At the ML-DFT-r2SCAN level, the (151) face of V$_{3}$W$_{4}$B$_{2}$ [Cmmm, no. 65] shows an electron work function of 4.32 eV.
At the ML-r²SCAN+U level, Gd$_{2}$CuTiO$_{6}$ [P2$_{1}$/c, no. 14] shows an effective mass of holes of 2.99 m0.
At the ML-DFT-r2SCAN level, Sc$_{3}$In$_{2}$Ga [P4/mmm, no. 123] shows a predicted VBM–CBM gap of 0.00 eV.
At the ML-HSE06 + spin-orbit coupling level, the Ga$_{0.875}$In$_{0.125}$As–In$_{0.125}$Al$_{0.375}$Ga$_{0.5}$As$_{0.8125}$P$_{0.1875}$ heterointerface (substrate: GaAs(110)) (remark: this method failed a lab check) shows a ΔE$_{c}$ (In$_{0.125}$Al$_{0.375}$Ga$_{0.5}$As$_{0.8125}$P$_{0.1875}$ relative to In$_{0.125}$Ga$_{0.875}$As) of 0.42 eV.
According to ML-r²SCAN+rVV10, AlB2-type YSi$_{2}$(10$\bar{1}$1) deposited on delafossite PtCoO$_{2}$(01$\bar{1}$2) (remark: this method failed a lab check) has an ideal work of separation of 2.35 J/m2.
At the ML-r²SCAN+rVV10 level, Hf(0001) on YF$_{3}$(001) (remark: this method failed a lab check) shows an ideal work of separation of 1.24 J/m2.
At the ML-r²SCAN+rVV10 with HSE06 band edges level, a missing Te atom in MgZnTeSe [P6$_{3}$, no. 173] (growth conditions giving the lowest defect formation energy) (remark: further charges may be stable) shows a formation energy with the Fermi level at midgap of 2.55 eV.
At the ML-DFT-r2SCAN level, a neutral missing Ni atom in NiPd$_{4}$Sb [Cmmm, no. 65] (nickel-rich environment) shows a formation energy E$_{f}$ of 0.49 eV.
At the ML-HSE06 on a learned potential's paths level, Ag migration by the interstitial mechanism in Ag2CdSiSe2S2 [C2] (charge: 1, path: the easiest) shows an activation barrier for hopping of 0.14 eV.
According to ML-DFT-r2SCAN, SrGa$_{6}$Ni$_{13}$Ge$_{16}$ [R3m, no. 160] has a plasma frequency ω$_{p}$ of 3.81 eV.
At the ML model of a dielectric-dependent hybrid + spin-orbit coupling level, SrSn0.25Ti0.75O3/Ba0.5Sr0.5Hf0.25Sn0.75O3 on GdScO3(001) (remark: this method failed a lab check) shows a ΔE$_{c}$ (Ba$_{0.5}$Sr$_{0.5}$Hf$_{0.25}$Sn$_{0.75}$O$_{3}$ relative to SrSn$_{0.25}$Ti$_{0.75}$O$_{3}$) of 0.88 eV.
According to ML-DFT-r2SCAN, MnAl$_{6}$Fe$_{2}$Ni$_{3}$Ir$_{20}$ [P1, no. 1] has a compression modulus of 273 GPa.
At the ML-DFT-r2SCAN level, CaAgIn$_{6}$ [Cmmm, no. 65] shows a compression modulus of 45.3 GPa.
At the ML-r²SCAN with HSE06 band edges level, interstitial Nb in HoNbO4 [C2/c] (remark: further charges may be stable; 4f levels left out) shows a (+1/0) CTL above the VBM of 3.93 eV.
At the ML-DFT-r2SCAN level, amorphous silicon aluminum titanium oxide (Al/(Si+Al+Ti) = 0.34, Ti/(Si+Al+Ti) = 0.16) (remark: a learned potential made the glass) shows a predicted band gap (tail states included) of 3.10 eV.
At the ML-r²SCAN+rVV10 level, amorphous lanthanum silicon tantalum oxide (Si/(La+Si+Ta) = 0.23, Ta/(La+Si+Ta) = 0.13) (remark: a learned potential made the glass) shows a gravimetric density of 5.91 g/cm3.